Estimates, from a fitted model

compound | ML-estimated band gap E_g [electron-volts]
Cs2BiAgI0.62Br5.38, 2.22
Au5CaO7F3, 1.99
BiCeP2O8, 3.32
Hg2GeS4, 2.18
NdSe3, 0.99
Sr1.25Ba0.75PdO3, 1.42
Sm4N2O3, 2.10
Pb0.1Ge0.9S0.92, 1.42
Li3PSe3 (R3m, No. 160), 2.71
Hg0.96SZn0.04, 1.35
Cu1.85Zn0.66Hg0.44Ge0.1Sn0.9S4.1, 1.20
CdCsPO3, 4.21
lithium ytterbium sulfide, 2.70
CsSb2, 0.67
Sr3Sb2O8, 4.03
Sb0.27Bi1.68S0.61Se2.44, 0.65